Machine-learning estimates, not calculations

Pnma Sr2Si(100) on P4/mbm RbAlF4(100) was studied in ML-predicted r2SCAN+rVV10, where its W_sep equals 0.6 J/m^2. Mo(110)/rock salt-structured LiCl(110) was studied in ML-predicted r2SCAN+rVV10 (remark: this method failed a lab check: a work of adhesion's change between two substrates), where its W_sep equals 0.8 J/m^2. Th(100) [Fm-3m] grown on YbPd(111) [Pm-3m] was studied in ML-predicted r2SCAN+rVV10, where its W_sep equals 3 J/m^2. Fm-3m ZrC(100) on Pca21 ZrO2(100) was studied in ML-predicted r2SCAN+rVV10 (remark: this method failed a lab check: work of separation), where its W_sep equals 1.9 J/m^2. CsBr(110) [Pm-3m] grown on SrO2(001) [I4/mmm] was studied in ML-predicted r2SCAN+rVV10, where its W_sep equals 0.3 J/m^2. Ba2CaWO6(112) [I4/m] grown on LaScO3(001) [Pnma] was studied in ML-predicted r2SCAN+rVV10, where its W_sep equals 2.8 J/m^2. Ti3Al(0001) [P63/mmc] grown on MoP(0001) [P-6m2] was studied in ML-predicted r2SCAN+rVV10, where its W_sep equals 5.2 J/m^2. Within ML-predicted r2SCAN+rVV10, Fm-3m Yb(111) on Fm-3m ZrC(100) is found to have a W_sep of 2 J/m^2.